Output of a DFT surrogate

compound & symmetry & method & result \\
\hline
Ru10H11NCa4 & P-1 & ML-r2SCAN+rVV10 & shear modulus G 60 GPa \\
I4/mmm Ba4Sb2O(001) on Pmn21 Cu2CdGeS4(110) & - & ML-r2SCAN+rVV10 with HSE06 band edges & VBO (Ba4Sb2O relative to Cu2CdGeS4) 1.20 eV \\